# Approximate values from a learned model for possibly hypothetical materials (not simulated directly)

| crystal | space group | functional | remark | result |
|---|---|---|---|---|
| Ga3Ni4Ta | R-3m | ML-r²SCAN | - | interband part of Im ε(ω) at a photon energy of 0.75 eV 34 |
| MoTi7N8 | Fm-3m | ML-r²SCAN | - | 11 component of the elastic stiffness tensor in Voigt notation 593 GPa |
| Ca3V3AuO11 | C2/c | ML-r²SCAN | - | predicted fundamental gap including spin–orbit effects 2.0 eV |
| Bi14Al2Mn4Ti9 | P-6m2 | ML-r²SCAN | - | solar-weighted absorptance of an optically thick sample 45 % |
| Nb8Sn2P6RhW2 | P-6m2 | ML-r²SCAN | - | width of the hyperbolic region 0.00 eV |
| AlCd4Ca5 | P4/mmm | ML-r²SCAN | - | position of the lowest plasmon resonance 10 eV |
| In4FeZnS8 | Cm | ML-r2SCAN+rVV10 | - | spacing between the uppermost valence band and the next one of like spin 1.10 eV |
| In4Pd2Sc3 | C2/m | ML-r²SCAN | - | visible light transmittance of a 10 nm film 27 % |
| GaAgSe2 | P-4m2 | ML-r2SCAN+rVV10 and r2SCAN | - | maximum effective transverse piezoelectric stress constant of a clamped thin film 0.17 C/m² |
| Sr (10-11) (P6_3/mmc) on top of Si2CN4 (100) (Aea2) | - | ML-r2SCAN+rVV10 with HSE06 band edges | this method failed a lab check | Schottky barrier height for holes 3.7 eV |
| Na2ZnSnO4 | I-4 | ML-r²SCAN | - | mh (∥ ab) 4 m0 |
| Sc2IrHf3 | P-3m1 | ML-r²SCAN | - | interband part of Im ε(ω) at a photon energy of 1 eV 35 |
| Ag4AuSi8 | Pmm2 | ML-r²SCAN | - | density of states at the Fermi level 0.24 per eV per atom |
| GaPtNiHf | F-43m | ML-r²SCAN | - | solar-weighted absorptance of an optically thick sample 46 % |
| Zn3AsS4Br | P6_3mc | ML-r2SCAN+rVV10 and r2SCAN | - | highest LO frequency of the IR-active modes 399 cm^-1 |
| La2AgIn2 | C2/m | ML-r²SCAN | - | electronic DOS at the Fermi energy 0.7 per eV per atom |